## K2Y2NpS6 (#12)
ML-r2SCAN+rVV10 results
hole mass: 12.8 m_e

## Nb3Sb/Si(111) contact
ML-DFT-r2SCAN results
interface energy: 0.49 J/m²

## NaCl(100) covered by NbSe3(001)
ML-r2SCAN+rVV10 results
remark: this method failed a lab check
work of separation: 0.24 J/m²

## Pnma NiSi(001) on P4mm BaTiO3(100)
ML-r2SCAN+rVV10 results
remark: this method failed a lab check
work of separation: 1.92 J/m²

## zinc indium zirconium oxide glass (Zn0.56In0.36Zr0.08O1.26)
ML-r2SCAN+rVV10 results
remark: a learned potential made the glass
density: 6.12 g/cm³

## BaPrMg3GeAu2 (#123)
ML-DFT-r2SCAN results
plasma frequency: 3.74 eV

## Cs3RbMg2Ge2O8 (Pc)
ML-DFT-r2SCAN results
predicted band gap: 4.34 eV

## HfZrFeRu (#216)
ML-DFT-r2SCAN results
resistivity at 300 K: 8.4 μΩ cm

## Ga(SeH)Se (#7)
ML-DFT-HSE06 results
predicted band gap: 2.85 eV

## titanium lanthanum boron silicon oxide glass (Ti0.48La0.22B0.18Si0.12O1.8)
ML-DFT-r2SCAN results
remark: a learned potential made the glass
static dielectric constant: 18.5

## Sr3Cu2O4 (#166)
ML-DFT-r2SCAN results
static dielectric constant: 9.8

## SiAlScON glass (23.5 at.% Si, 14.3 at.% Al, 2 at.% Sc, 37.9 at.% O and 22.3 at.% N)
an ML model of a learned potential results
density: 2.81 g/cm³

## F-43m ZnTe(110) on F-43m BeS(111)B
ML-r2SCAN+rVV10 with HSE06 band edges results
valence offset (film less substrate): 1.13 eV

## WO3(001) covered by AlN(11-20)
ML-r2SCAN+rVV10 results
remark: this method failed a lab check
work of separation: 0.91 J/m²

## F-43m CuCl(100) on Pbca HfO2(010)
ML-r2SCAN+rVV10 results
remark: this method failed a lab check
work of separation: 1.00 J/m²

## amorphous Y41C39Ti20 oxide
ML-DFT-r2SCAN results
remark: a learned potential made the glass
formation energy: -3.12 eV/atom

## Bi2PdHfSe6 (#14)
ML-r2SCAN+rVV10 results
formation energy: -0.70 eV per atom

## Mn2TiO4 (#95), temperature: 300
ML-DFT-r2SCAN results
mean lattice thermal conductivity with one isotope of each element at 300 K by the Boltzmann equation in r2SCAN: 6.7 W/(m K)

## non-crystalline Fe-Hf-La (16 at.% Hf and 13 at.% La, balance Fe)
ML-DFT-r2SCAN results
remark: a learned potential made the glass; the modulus is about 15% above a fully relaxed glass's
Young's modulus: 83 GPa

## Ce(111)/CaF2(111) interface
ML-r2SCAN+rVV10 results
remark: this method failed a lab check
work of separation: 0.61 J/m²

## Ba2Al3O6Br (#2)
ML-DFT-r2SCAN results
mean electron effective mass: 0.42 electron masses

## (010) Zn2Cd8Be10Se15O5 surface (#7)
ML-r2SCAN+rVV10 results
ionization potential: 6.02 eV

## amorphous Sb75Sr15Sc10 oxynitride with 14% N
ML-DFT-HSE06 results
remark: a learned potential made the glass
predicted gap with tail states: 3.15 eV

## Ca9Cu2Ba4O14 (#12), Cu(Ba), in the growth that favours it most
ML-r2SCAN with HSE06 band edges results
remark: further charges may be stable
formation energy with Fermi level in mid gap: 1.22 eV